{"compound": "barium yttrium telluride (BaY2Te4)", "space_group": "Pnma, no. 62", "system": "(100)-oriented surface", "method": "ML-r2SCAN", "ionisation energy [eV]": 4.5}
{"compound": "barium lanthanum oxide (Ba3LaO4)", "space_group": "I4/mmm, no. 139", "method": "ML-r2SCAN", "predicted VBM–CBM gap [eV]": 0.0}
{"compound": "amorphous Ge60La22Si18 oxide", "method": "ML-r2SCAN+rVV10", "remark": "a learned potential made the glass", "density [g/cm³]": 4.4}
{"compound": "CaHBr", "space_group": "C2/m, no. 12", "method": "ML-r2SCAN+rVV10", "predicted VBM–CBM gap [eV]": 4.1}
{"compound": "magnesium vanadium oxide (Mg4V4O11)", "space_group": "C2/m, no. 12", "method": "ML-r2SCAN", "remark": "without LO-TO splitting", "highest-frequency Γ mode without LO–TO splitting [cm^-1]": 702}
{"compound": "Er-Ni-Cd compound Er2Ni2Cd", "space_group": "P4/mbm, no. 127", "method": "ML-r2SCAN", "shear modulus G [GPa]": 35}
{"compound": "crystalline Zn3Ru/a-HfO2", "method": "ML-r2SCAN", "remark": "a learned potential made the glass; this method failed a lab check", "effective work function (EWF) [eV]": 4.1}
{"compound": "MgHfPt2", "space_group": "P4/mmm", "system": "(110) surface", "method": "ML-r2SCAN", "work function Φ [eV]": 4.1}
{"compound": "junction between Al0.6875Ga0.3125As0.75Sb0.25 and InAs0.8125P0.1875, strained to InAs (001)", "method": "ML-HSE06 + spin-orbit coupling", "remark": "this method failed a lab check", "valence-band edge of Al0.6875Ga0.3125As0.75Sb0.25 above that of InAs0.8125P0.1875 [eV]": 0.2}
{"compound": "Hf2Zr5B4N4", "space_group": "P6_3/mmc, no. 194", "method": "ML-r2SCAN, quasi-harmonic to first order", "mean linear thermal expansion coefficient at 300 K from r2SCAN [ppm/K]": 6}
{"compound": "europium hafnium antimonide (Eu3Hf3Sb4)", "space_group": "P-6m2, no. 187", "method": "ML-r2SCAN", "predicted VBM–CBM gap [eV]": 0.0}
{"compound": "aluminum phosphide (AlP)", "space_group": "P6_3mc, no. 186", "system": "(11-21)-oriented surface", "method": "ML-r2SCAN", "surface formation energy [J/m²]": 1.2}